the β-(AlxGa1−x)2O3 (x = 0.625)/β-In2O3 interface grown on β-In0.25Ga1.75O3(−201) was studied in an ML model of a dielectric-dependent hybrid+SOC (remark: this method failed a lab check), where its barrier height for electrons going from the first layer to the second layer equals -1.88 eV.
Within ML-r2SCAN+U, W7O18(PO4)2(10-10) surface in P321 (from the bulk band edges) is found to have a VBM depth below vacuum of 9.31 eV.
Within ML-r2SCAN meta-GGA, In6WO12 in R-3 (temperature: 300) is found to have an average lattice thermal conductivity κL at room temperature without isotope scattering (Boltzmann transport equation, r2SCAN) of 3.4 W/mK.
the AlAs1−xPx (x = 0.8125)/InxAl1−xP (x = 0.5625) interface grown on ZnSe(001) was studied in ML-HSE06+SOC (remark: this method failed a lab check), where its barrier height for holes going from the first layer to the second layer equals -0.13 eV.